Approximate values: calculated results with some random noise added.

Property: electron barrier; system: the Pt (100)/PdSe2 monolayer junction (remark: the sheet didn't stay whole; this method failed a lab check: a barrier's change between two contacts, against spectra); approximate r2SCAN+rVV10 with HSE06 band edges value: about 0.97 eV.
Going by approximate r2SCAN+rVV10 with HSE06 band edges, the valence offset (film less substrate) for K2Se (110) [Fm-3m] on top of BP (110) [F-43m] should be -1.1 eV.
In approximate r2SCAN+rVV10 with HSE06 band edges, the hole barrier associated with the Sc (10-10)/SnS monolayer junction (remark: the sheet didn't stay whole; this method failed a lab check: a barrier's change between two contacts, against spectra) is 1.1 eV.
For the hole barrier from the lower sheet into the upper of SrFI on Mo0.5W0.5S2 (remark: this method failed a lab check: barrier for holes), approximate r2SCAN+rVV10 with HSE06 band edges yields about 1.09 eV.
The approximate HSE06 hybrid DFT result for the transition level below conduction band (+1/0) of the Be_Ga-P_N complex in GaN (gallium nitride) (remark: Be_Ga–P_N can rearrange into a lower defect) is 2.36 eV.
Going by approximate HSE06 hybrid DFT, the binding energy (positive if they attract) (between neutral defects) for the Si_La-V_La complex in hexagonal lanthana (P-3m1) (remark: the host may rearrange around Si_La–v_La(0); Si_La–v_La can rearrange into a lower defect; the host may rearrange around v_La(0)) should be about 4.0 eV.
In this work, the binding energy (positive if they attract) (between neutral defects) for N on O's site next to Si on Al's site in θ-Al2O3 (C2/m) at the approximate HSE06 hybrid DFT level is about 5.2 eV.
Entry for the Mg_Al-Si_Al complex in alpha-aluminum oxide (R-3c) (remark: some electrons of Mg_Al–Si_Al(-4) may be the host's own): approximate r2SCAN meta-GGA transition level above valence band (-2/-4) = 7.24 eV.
The table lists the approximate HSE06 hybrid DFT binding energy (positive if they attract) (Fermi level at the valence band's top) for the B_Ge-In_Ge complex in Ge (germanium) as -0.24 eV.
Based on approximate HSE06 with spin–orbit coupling, the segregation energy from the bulk for a-Ti0.50Si0.50/Si (wide contact sample 1, dopant: B_Si, plane 5, site 1, NN: 4 Si) is estimated at about -1.05 eV.
Density functional theory with approximate r2SCAN meta-GGA puts the segregation energy (from the interior of Si) for Br_i at the Si0.75Ge0.25/Si(001) heterointerface (2D concentration of 0.84×10¹⁴ atoms per cm²) (remark: the alloy is an ordered stand-in) at -0.07 eV.
Applied to the In0.1875Ga0.8125As0.375Sb0.625–InAs heterointerface, coherently strained to (001)-oriented InAs, approximate HSE06 with spin–orbit coupling gives the electron barrier from the first layer into the second as about -0.55 eV.
The approximate HSE06 hybrid DFT result for the binding energy (positive if they attract) (between neutral defects) of the In_Ga-Li_Ga complex in GaN (gallium nitride) is -0.04 eV.
Our approximate HSE06 hybrid DFT estimate of the segregation energy (from the interior of Ge) for Sb in place of Ge or Si at the interface of Ge on Si(111) (1.95×10¹⁴ per cm²) is -0.22 eV.
Checked the approximate r2SCAN meta-GGA upper bound on the migration barrier (in all three dimensions) for F_i diffusion in ordered crystalline IGZO (q=-1) and got about 3.37 eV.
For O on As's site next to Si on Al's site in zinc-blende AlAs (F-43m), the transition level above valence band (+2/+1) expected from approximate r2SCAN meta-GGA is 0.25 eV.
